* CsCaPdSb$_2$ in No. 166: ML-HSE06 estimated energy gap 0.00 eV
* Nb7SbPdSe6O4 in I4/mmm: ML-HSE06 estimated energy gap 0.00 eV
* K$_2$Rb$_3$Na$_2$Ag$_8$V$_5$O$_{20}$ in No. 23: ML-HSE06 estimated energy gap 2.81 eV
* Na$_3$InCr$_2$S$_6$ in No. 12: ML-HSE06+D3 estimated energy gap 2.76 eV
* Sn2GeTeO5 in P1: ML-HSE06 estimated energy gap 1.56 eV
* RbAuSiS3 in C2/m: ML-HSE06 estimated energy gap 2.75 eV
* Li$_3$Hf$_2$PuSe$_6$ in No. 12: ML-HSE06 estimated energy gap 0.00 eV
* Au$_{12}$H$_{21}$F$_2$NO$_3$S in No. 2: ML-HSE06 estimated energy gap 1.11 eV
* Mg$_6$Ta$_5$Ni$_{25}$P$_{16}$ in No. 160: ML-HSE06 estimated energy gap 0.00 eV
* AlMo$_2$N$_5$ in No. 147: ML-HSE06 estimated energy gap 0.76 eV
* SrTi2O5 in Pmmn: ML-HSE06 estimated energy gap 4.61 eV
* C4H10Hg2O6As2 in P21/c: ML-HSE06 estimated energy gap 4.50 eV
* orthorhombic PbTm2S4 in Pnma: ML-HSE06 (remark: 4f levels left out) estimated energy gap 3.00 eV
* Na2AgTaTeS3 in Cc: ML-HSE06 estimated energy gap 2.85 eV
* CuAsF$_5$ in No. 10: ML-HSE06 estimated energy gap 4.25 eV
* BScO$_3$ in No. 73: an ML model of an optimally tuned hybrid with spin-orbit coupling estimated energy gap 7.38 eV
* GaCl$_3$ (gallium trichloride) in No. 64: ML-HSE06 with spin-orbit coupling estimated energy gap 5.48 eV
* Sr$_3$Al$_2$O$_6$ (tristrontium aluminate) in No. 5: ML-HSE06 estimated energy gap 5.05 eV
* HgZnP2 in P42/m: ML-HSE06 estimated energy gap 1.06 eV
* Ir$_2$InB$_2$ in No. 65: ML-HSE06 estimated energy gap 0.00 eV
* KAt (potassium astatide) in No. 225: ML-HSE06 with spin-orbit coupling estimated energy gap 3.68 eV
* Sr$_2$Zr$_4$Sc$_2$O$_{13}$ in No. 19: ML-HSE06 estimated energy gap 5.68 eV
* Ti7Mo(P2O7)8 in P-1: ML-PBE0 estimated energy gap 2.60 eV
* Ge$_2$SiS$_6$ in No. 122: ML-GW (G0W0@r²SCAN) estimated energy gap 4.08 eV
* Ba$_2$EuNbO$_6$ in No. 4: ML-GW (G0W0@r²SCAN) estimated energy gap 3.01 eV
* Ag6CdBr8 in Fm-3m: ML-HSE06 estimated energy gap 2.06 eV
* LiCuMgF$_6$ in No. 102: ML-HSE06 estimated energy gap 3.90 eV
* GaY$_3$O$_6$ in No. 148: ML-DD-r²SCANH with spin-orbit coupling estimated energy gap 7.10 eV
* Al$_3$Bi$_3$Rh$_2$O$_{12}$ in No. 101: ML-HSE06 estimated energy gap 2.38 eV
* GaAl$_5$O$_9$ in No. 158: ML-HSE06 estimated energy gap 6.64 eV
* K$_3$NiH$_4$Br in No. 129: ML-HSE06 estimated energy gap 3.52 eV
* Tl$_2$InRhF$_6$ in No. 225: ML-HSE06 estimated energy gap 3.08 eV